monoclinic C10H14N2O4Se (P21) was studied in ML-HSE06, where its estimated bandgap energy equals 4.58 eV.
triclinic C17H18O3S (P-1) was studied in ML-GW (G0W0@r²SCAN), where its estimated bandgap energy equals 5.61 eV.
Within ML-HSE06, LaAsO4 (I41/amd) is found to have an estimated bandgap energy of 6.14 eV.
Within ML-HSE06, Y12Ni5Bi (Immm) is found to have an estimated bandgap energy of 0.00 eV.
trigonal AcBi2Li2Rb (P-3m1) was studied in ML-HSE06, where its estimated bandgap energy equals 1.03 eV.
Within ML-HSE06, monoclinic KNa2O4Sb (P2/c) is found to have an estimated bandgap energy of 4.14 eV.
GeSnO3 (R-3) was studied in ML-HSE06, where its estimated bandgap energy equals 2.99 eV.
monoclinic O5Sc2Sr2 (C2/c) was studied in ML-DD-r²SCANH with spin-orbit coupling, where its estimated bandgap energy equals 6.35 eV.